Rough figures, taken from calculations and perturbed at random

| Crystal | Space group | System | Method | Result |
|---|---|---|---|---|
| HfZrO4 | Pc | N on O's site next to Y on Zr's site, an ordered alloy | approximate HSE06 | +2/+1 level, VBM-referenced 1.81 eV |
| 4H-SiC | - | Be on Si's site next to Ge on Si's site | approximate HSE06 | binding energy of the complex formed via Be_Si(0) + Ge_Si(0) → Be_Si–Ge_Si(0) -0.3 eV |